Learned estimates of DFT results for materials that may not exist:

According to ML-DFT (r2SCAN), Si₄B₄O₇N₄H₂ (C2) has a Young's modulus of elasticity of 87 GPa.

At the ML-DFT (r2SCAN) level, CaMgZnGa₂ (I4̄m2) shows an imaginary part of the interband dielectric function at 0.75 eV of 17.3.